Estimated by a model fitted to DFT

With ML-estimated HSE06, we obtain for F on O's site next to interstitial C in alpha-quartz GeO2 (P3121) a complex binding energy with E_F at mid-gap of 0.83 eV.
Calculations on Fe at a site normally held by Ga and an extra Mn atom between lattice sites side by side in zinc-blende GaSb (F-43m) with ML-HSE06 yield a neutral binding energy of 1.05 eV.
With surrogate HSE06, we obtain for a Ga atom occupying an In site paired with an Y_In substitution in bixbyite In2O3 (remark: shallow levels aren't counted) a +1/0 level relative to the VBM of 0.34 eV.
With estimated HSE06, we obtain for a nearest-neighbor pair of interstitial Ni and a vacant B site in cubic BN a pair binding energy (v_B(-1) + Ni_i(+1) → v_B–Ni_i(0)) of 5.21 eV.
With surrogate HSE06, we obtain for the nearest-neighbour configuration of one Sc atom in place of a host Zn atom and Na on the Zn sublattice in wurtzite ZnO an energy lowering upon pairing, Na_Zn(-1) + Sc_Zn(+1) → Na_Zn–Sc_Zn(0) of 0.55 eV.
With estimated HSE06, we obtain for As on O's site next to Ga on O's site in cubic Sc2O3 (Ia-3) a binding energy associated with As_O(-1) + Ga_O(0) → As_O–Ga_O(-1) of 1.46 eV.
With surrogate HSE06, we obtain for a complex of Al occupying one C site and a single In atom replacing C at nearest-neighbour separation in diamond a complex binding energy, Al_C(-1) + In_C(-1) → Al_C–In_C(-2) of -2.47 eV.
With ML-estimated r2SCAN, we obtain for vacancy-mediated Y_Si (V_Si partner) in CoSi2 (fluorite-type) a kinetic barrier to long-range diffusion of 2.38 eV.
With ML-r2SCAN, we obtain for interstitial N atoms, q = 0 in Ga2O3 (β-phase) a migration barrier of 1.22 eV.
Calculations on a complex of Si substituting for O and W substituting for Si in zircon, ZrSiO4 with ML-predicted HSE06 yield a fixed-charge binding energy for Si_O(0) + W_Si(+1) → Si_O–W_Si(+1) of 2.24 eV.
Calculations on the Si_Ca-Li_i pair in fluorite CaF2 with estimated HSE06 (remark: shallow levels aren't counted) yield a ε(-1/-3) above the valence band maximum of 8.97 eV.
Calculations on the nearest-neighbour configuration of B occupying one Zr site and a vacant O site in monoclinic ZrO2 with ML-HSE06 yield a binding energy (positive if they attract) (Fermi level at mid-gap) of 1.65 eV.
Calculations on a nearest-neighbor pair of a Cu atom at an interstitial site and Te at an O site in anatase TiO2 (I41/amd) with ML-predicted HSE06 yield a binding energy evaluated at the conduction band's bottom of 0.29 eV.
With ML-r2SCAN, we obtain for N(Te) diffusing via V(Te) carrying total charge +3 in CdTe (F-43m) (zinc-blende) a migration enthalpy of 1.28 eV.
With estimated HSE06, we obtain for one Y atom in place of a host Si atom and a single Nb atom replacing Si on neighbouring sites in alpha-quartz SiO2 (P3221) (remark: shallow levels aren't counted) an energy of the +2/+1 transition above the valence band top of 0.37 eV.
Calculations on an extra, interstitial cobalt atom beside antimony in place of one hafnium atom in zircon-type HfSiO4 with estimated HSE06 yield a binding energy of the -2 complex of 0.99 eV.
Calculations on Se on N's site next to a vacancy of N in sinoite (Si2N2O) with ML-HSE06 (remark: shallow levels aren't counted) yield a charge transition level (+2/+1) below the conduction band minimum of 4.5 eV.
With ML-HSE06, we obtain for the K_i defect directly beside a single Mg atom replacing Hf in monoclinic HfO2 a pair binding energy for a Fermi level at the host's own trapped hole's level of 0.19 eV.
Calculations on the nearest-neighbour configuration of Ta on the Si sublattice and a vacancy left by a missing Si atom in β-Si3N4 with surrogate HSE06 yield a pair binding energy at total charge -3 of 3.59 eV.
Calculations on Cd on Al's site next to interstitial F in rhombohedral LaAlO3 (R-3c) with ML-estimated HSE06 yield a stabilization energy of the pair in Cd_Al(+1) + F_i(+1) → Cd_Al–F_i(+2) of 0.55 eV.
Calculations on nitrogen migration by the interstitial mechanism in BeO (P63mc) (wurtzite, charge 0) with ML-estimated r2SCAN yield an activation energy for migration of 1.82 eV.
With ML-estimated HSE06, we obtain for a Zr-for-Ga substitution neighboring a vanadium interstitial defect in wurtzite GaN a pairing energy (positive = bound) for (Zr_Ga–vanadium_i)^× formed from Zr_Ga^• + vanadium_i^× + e⁻ of 0.63 eV.
With surrogate HSE06, we obtain for S replacing a C atom beside Mg at a C site in 4H-SiC a binding energy for E_F pinned at mid-gap of 1.52 eV.
Calculations on the W_Sn-V_Sn pair in α-SnO with ML-HSE06 yield an energy released by the reaction W_Sn(+2) + v_Sn(-2) → W_Sn–v_Sn(0) of 1.24 eV.
With ML-predicted HSE06, we obtain for a nearest-neighbor pair of the W vacancy and Te replacing a Se atom in 2H-WSe2 (P63/mmc) (remark: shallow levels aren't counted) a +1/0 level, VBM-referenced of 0 eV.
Calculations on a nearest-neighbor pair of Pd substituting for Si and B in place of one Si atom in diamond cubic Si (Fd-3m) with surrogate HSE06 (remark: shallow levels aren't counted) yield a 0/-1 level, VBM-referenced of 0.7 eV.
With estimated HSE06, we obtain for Ge migration by the interstitial mechanism in Y3Al5O12 (Ia-3d) (garnet, charge +4) a migration barrier of 1.3 eV.
With surrogate r2SCAN, we obtain for interstitial Cr atoms [0] in Al2O3 (R-3c) (corundum) a hopping barrier for long-range diffusion of 2.92 eV.
With ML-predicted r2SCAN, we obtain for the -3 state of substitutional La on the Y sublattice diffusing with a Y vacancy in YOF (rhombohedral) a migration barrier of 3.16 eV.
Calculations on Ba on Zn's site next to N on Se's site in zinc-blende ZnSe with surrogate HSE06 yield a binding energy evaluated at the conduction band's bottom of 0.44 eV.
With estimated HSE06, we obtain for Sn on Sr's site next to interstitial Na in tetragonal SrTiO3 (I4/mcm) (remark: shallow levels aren't counted) a +3/+1 level relative to the VBM of 2.6 eV.
With ML-predicted HSE06, we obtain for a nearest-neighbor pair of a H interstitial and Al replacing an In atom in zinc-blende InP an association energy for Al_In(0) + H_i(-1) → Al_In–H_i(-1) of 0.21 eV.